Estimates for ideal, clean interfaces

Compound; Method; Remark; Work of separation [J/m²]
Ag (110)/ThOSe (001); ML-estimated r2SCAN+rVV10; this method failed a lab check: work of separation; 0.9
Zn (0001)/KMgH3 (110); ML-estimated r2SCAN+rVV10; this method failed a lab check: work of separation; 0.7
P63/mmc Ti(0001) on P21/c SrBiO3(011); ML-estimated r2SCAN+rVV10; this method failed a lab check: work of separation; 5.7
CoPt (101)/AlAs (111)A; ML-estimated r2SCAN+rVV10; this method failed a lab check: work of separation; 1.9
ScB2 (11-20)/ferroelectric orthorhombic HfO2 (100); ML-estimated r2SCAN+rVV10; this method failed a lab check: work of separation; 2
Pt (111) bonded to BaO (110) (rock salt structure); ML-estimated r2SCAN+rVV10; this method failed a lab check: a work of adhesion's change between two substrates; 1.5
ZnF2 (100)/AgCl (110); ML-estimated r2SCAN+rVV10; -; 0.6
ZrRu (100)/TlF3 (101); ML-estimated r2SCAN+rVV10; this method failed a lab check: work of separation; 8.6
ScPt (110)/Pt2Ge (10-10); ML-estimated r2SCAN+rVV10; -; 3.4
Mo2C (101)/In (001); ML-estimated r2SCAN+rVV10; -; 2.5
MgPd (110)/WTe2 (001); ML-estimated r2SCAN+rVV10; -; 0.9
Sr2Ru3O10 (100)/PtF4 (100); ML-estimated r2SCAN+rVV10; this method failed a lab check: work of separation; 0.9
BaO (100)/CaSe (100); ML-estimated r2SCAN+rVV10; -; 0.5
ZrSi2 (021)/Mn2Au (110); ML-estimated r2SCAN+rVV10; -; 2.5
Cu (111) bonded to PdSi (111) (MnP structure); ML-estimated r2SCAN+rVV10; this method has passed no lab check, and failed one on pairs that react; 2.7
Nb(110) on Bi2O3(010) (bismite structure); ML-estimated r2SCAN+rVV10; this method failed a lab check: a work of adhesion's change between two substrates; 2.1
P63mc InN(11-20) on Fm-3m NiO(100); ML-estimated r2SCAN+rVV10; -; 1.2
ScRh3 (100)/TaMoN (001); ML-estimated r2SCAN+rVV10; -; 3.1
RbYS2 (10-11)/La2O2Te (102); ML-estimated r2SCAN+rVV10; -; 0.6
P63/mmc Ta3AlC2(0001) on Fm-3m Pd(111); ML-estimated r2SCAN+rVV10; -; 5.5
I4/mmm Ba2ZnN2(001) on Pm-3m ScF3(100); ML-estimated r2SCAN+rVV10; -; 0.5
Ag (110)/Ir (111); ML-estimated r2SCAN+rVV10; -; 2.9
P21/c Co2Al9(011) on Pm-3m ZrRu(111); ML-estimated r2SCAN+rVV10; -; 4.8
Co2MnSn (111)/CaAg (111); ML-estimated r2SCAN+rVV10; -; 2.7
ErMg (110)/HfB12 (110); ML-estimated r2SCAN+rVV10; -; 4.4
Ir (001) bonded to Si-terminated Mo5Si3 (110) (W5Si3 structure); ML-estimated r2SCAN+rVV10; this method has passed no lab check, and failed one on pairs that react; 4.8
Zn (0001)/Au (110); ML-estimated r2SCAN+rVV10; -; 2.2
CuAl2 (110)/ZrB2 (10-11); ML-estimated r2SCAN+rVV10; -; 2.7
Pd4S (110)/Ag (100); ML-estimated r2SCAN+rVV10; -; 2.8
Hf (0001) bonded to Si3N4 (10−10) (α-silicon nitride structure); ML-estimated r2SCAN+rVV10; this method failed its lab check; 3.5
Hf5Te4 (110)/Ir2P (100); ML-estimated r2SCAN+rVV10; -; 2.9
hexagonal NbN (10-11)/Cu3Sn (021); ML-estimated r2SCAN+rVV10; -; 3